Surrogate-model predictions for known or invented materials.

[ML-r2SCAN+rVV10] a-Ga2O3-Ta2O5 (molar ratio 55:45) (remark: a learned potential made the glass): formation energy = -2.53 eV/atom
[ML-DFT-r2SCAN] IrPd2Sn4 in R-3m: predicted band gap = 0.00 eV